Surrogate-model predictions

{"compound": "orthorhombic PtSi(100) covered by monoclinic Nb6C5(11-1)", "method": "ML-estimated r²SCAN+rVV10", "work of separation (WoS) [J/m²]": 3.46}
{"compound": "cubic NbRuSb(110) covered by orthorhombic YSi(010)", "method": "ML-estimated r²SCAN+rVV10", "remark": "this method failed a lab check: work of separation", "work of separation (WoS) [J/m²]": 2.33}
{"compound": "Cmcm NiB(010) on P212121 As2O5(100)", "method": "ML-estimated r²SCAN+rVV10", "remark": "this method failed a lab check: work of separation", "work of separation (WoS) [J/m²]": 1.66}
{"compound": "monoclinic Ta2Te3(20-1) covered by orthorhombic YGe(001)", "method": "ML-estimated r²SCAN+rVV10", "work of separation (WoS) [J/m²]": 0.88}
{"compound": "ε-GaSe(0001) covered by orthorhombic Cu2GeTe3(101)", "method": "ML-estimated r²SCAN+rVV10", "remark": "this method failed a lab check: work of separation", "work of separation (WoS) [J/m²]": 0.28}
{"compound": "I-42d CuGaS2(101) on F-43m SiGe(110)", "method": "ML-estimated r²SCAN+rVV10", "work of separation (WoS) [J/m²]": 1.28}
{"compound": "orthorhombic YGe3(021) covered by cubic YZn(100)", "method": "ML-estimated r²SCAN+rVV10", "work of separation (WoS) [J/m²]": 2.69}
{"compound": "P63/mmc Ho(10-10) on Pm-3m Ba3SnO(100)", "method": "ML-estimated r²SCAN+rVV10", "work of separation (WoS) [J/m²]": 1.52}
{"compound": "hexagonal Hf2S(10-10) covered by face-centered cubic Al(111)", "method": "ML-estimated r²SCAN+rVV10", "work of separation (WoS) [J/m²]": 2.06}
{"compound": "Ta2C(01−12)/Co(0001) interface", "method": "ML-estimated r²SCAN+rVV10", "remark": "this method has passed no lab check, and failed one on pairs that react", "interfacial cleavage energy [J/m²]": 3.96}
{"compound": "orthorhombic SrCaSi(100) covered by hexagonal Na3P(10-10)", "method": "ML-estimated r²SCAN+rVV10", "work of separation (WoS) [J/m²]": 1.01}
{"compound": "hexagonal TiSe(10-10) covered by cubic V3Sb(100)", "method": "ML-estimated r²SCAN+rVV10", "work of separation (WoS) [J/m²]": 2}
{"compound": "P63/mmc LiNbO2(0001) on R-3c AlF3(0001)", "method": "ML-estimated r²SCAN+rVV10", "work of separation (WoS) [J/m²]": 0.69}
{"compound": "Pm-3m Fe4N(110) on P-3m1 Sb2Te(0001)", "method": "ML-estimated r²SCAN+rVV10", "work of separation (WoS) [J/m²]": 1.91}
{"compound": "trigonal SrMg2Sb2(0001) covered by hexagonal WN(0001)", "method": "ML-estimated r²SCAN+rVV10", "remark": "this method failed a lab check: work of separation", "work of separation (WoS) [J/m²]": 2.34}
{"compound": "hexagonal Ru7B3(0001) covered by trigonal PtSe2(0001)", "method": "ML-estimated r²SCAN+rVV10", "work of separation (WoS) [J/m²]": 2.22}